Neural-network predictions for real and hypothetical materials (not simulated directly)

* O$_{7}$SbY$_{3}$ (P$\bar{1}$): ML-r²SCAN estimated E$_{g}$ (direct) 4.05 eV
* Sr2NdYAg2Te6 (P-1): ML-r²SCAN+rVV10 (remark: 4f levels left out) estimated E$_{g}$ (direct) 1.21 eV
* Mg3Ti3Ge2N8 (P21): ML-r²SCAN estimated E$_{g}$ (direct) 0.95 eV
* F14H14BrN (P-1): ML-HSE estimated E$_{g}$ (direct) 6.25 eV
* KNpRbSe$_{3}$ (Cmcm): ML-r²SCAN+rVV10 estimated E$_{g}$ (direct) 1.03 eV
* AgBaGdSe$_{3}$ (P3$_{1}$21): ML-r²SCAN+rVV10 estimated E$_{g}$ (direct) 1.69 eV
* CoO$_{8}$Se$_{2}$Sn (P$\bar{1}$): ML-r²SCAN+U estimated E$_{g}$ (direct) 2.64 eV
* AsLaOZn (C2): ML-HSE estimated E$_{g}$ (direct) 1.58 eV
* YGaTiO5 (Pbam): ML-r²SCAN+U estimated E$_{g}$ (direct) 3.77 eV
* Br$_{4}$OTi$_{2}$ (Pmmn): ML-r²SCAN+U+rVV10 estimated E$_{g}$ (direct) 1.73 eV
* Ca$_{4}$P$_{2}$Te (I$\bar{4}$2d): ML-HSE estimated E$_{g}$ (direct) 2.51 eV
* Br$_{7}$Cd$_{2}$CsFrK (I4/mmm): ML-HSE estimated E$_{g}$ (direct) 2.85 eV
* Br$_{6}$KMgTl (P$\bar{3}$1c): ML-r²SCAN+rVV10 estimated E$_{g}$ (direct) 2.05 eV
* Hf3Ag21As7PbO36 (Pm): ML-r²SCAN estimated E$_{g}$ (direct) 0.94 eV
* HfInNO$_{2}$ (I2$_{1}$2$_{1}$2$_{1}$): ML-HSE estimated E$_{g}$ (direct) 3.15 eV
* Cd$_{4}$GeTe$_{6}$ (Cc): ML-HSE estimated E$_{g}$ (direct) 1.13 eV
* As$_{2}$HgO$_{14}$Sr$_{2}$Te$_{2}$Zn$_{2}$ (P2$_{1}$/c): ML-HSE estimated E$_{g}$ (direct) 4.43 eV
* CdLaOSb (P4/nmm): ML-r²SCAN estimated E$_{g}$ (direct) 0.97 eV
* AlCoGa$_{2}$O$_{6}$ (C2/c): ML-r²SCAN estimated E$_{g}$ (direct) 1.68 eV
* FeH$_{3}$C$_{2}$O$_{2}$Cl$_{2}$ (P$\bar{1}$): ML-r²SCAN+rVV10 estimated E$_{g}$ (direct) 2.01 eV
* Pr$_{3}$S$_{17}$Sb$_{3}$Si$_{2}$Sn$_{4}$ (Pna2$_{1}$): ML-r²SCAN+rVV10 (remark: 4f levels left out) estimated E$_{g}$ (direct) 1.57 eV
* Cu$_{4}$Fe$_{4}$La$_{3}$ScTe$_{12}$ (R3): ML-HSE estimated E$_{g}$ (direct) 1.16 eV
* Al$_{2}$Cl$_{8}$InRb (R$\bar{3}$): ML-r²SCAN+rVV10 estimated E$_{g}$ (direct) 4.73 eV
* PrHoBi2Au2O8F2 (P3): ML-r²SCAN (remark: 4f levels left out) estimated E$_{g}$ (direct) 1.86 eV